Compound & Symmetry & System & Theory & Remark & Result \\
\hline
Nb(100)/1L-WS$_{2}$ junction & - & - & ML-r²SCAN+rVV10 with HSE06 band edges & this method failed a lab check & electron barrier 0.7 eV \\
orthorhombic V$_{2}$B$_{3}$(111) on a rhombohedral Sb(01$\bar{1}$5) substrate & - & - & ML-r²SCAN+rVV10 & this method failed a lab check & work of separation 1.5 J/m² \\
amorphous Ge4Se73Te23 & - & - & ML-r²SCAN with HSE06's shift & a learned potential made the glass; this method failed a lab check & predicted Tauc gap 1.0 eV \\
C4H8B8N2 & C2/c & - & ML-r²SCAN+rVV10 & - & hole mass 6 m_e \\
trigonal GeO$_{2}$(10$\bar{1}$0) on a cubic Ag$_{2}$MoO$_{4}$(111) substrate & - & - & ML-r²SCAN+rVV10 & this method failed a lab check & work of separation 1.6 J/m² \\
NbV$_{2}$As$_{3}$ & Pmc2$_{1}$, orthorhombic & V and Nb on each other's sites, charge: 0 & ML-r2SCAN & - & energy to exchange two nearby atoms 0.4 eV \\
RbHoO$_{2}$ & R$\bar{3}$m, rhombohedral & (10$\bar{1}$1) facet, from the bulk band edges & ML-r2SCAN & 4f levels left out & ionization energy 3.2 eV \\
IrAs2 & Pnnm & (111) surface & ML-r2SCAN & - & surface energy 1.4 J/m² \\